Estimates, from a fitted model

Table. ML-estimated coefficient of linear thermal expansion [10⁻⁶/K].
AlTbGe | 13.3
Pb0.78Cd0.22Se | 19.4
CsAlGeS3.9Se0.1 | 18.4
LaFe0.92Ni0.08O3 | 10.4
MoFe2O6 | 8.7
ZnHfN2 | 7.3
Pbcn RbKSnF6 | 27.1
OsCaO3 | 8.9
KRb7S4 | 30.5
Co1.85Rh1.15O4 | 9.4
TiCo0.08N0.92 | 9.5
Immm GaDy2Si2 | 12.0
Pt0.3Zr0.7Sn4 | 15.8
C3N | 13.1
VTlBaSO6 | 16.5
Ni5Os | 10.4
Nb0.46Mo0.54 | 6.6
AlGe2HO6 | 5.8
K0.93Na0.07AlSiO4 | 11.9
PdBaSe3 | 14.6
Fm-3m LaO2 | 13.0
Ce0.4Gd0.6 | 11.1
Sc4Pt3S9 | 9.3
Pnma NiFeBO4 | 8.9
Zr0.7Ta0.3Ge0.96 | 9.3
P6_3/mmc O2AlC | 8.4
HfN2 | 5.6
R-3c MoAlBi2O6 | 8.8
K2B13 | 9.8
Zr2O3 | 8.6
La3Ni2O2.4325Y4.5175 | 12.5
Ba0.02Ca0.98MgC2O6 | 14.3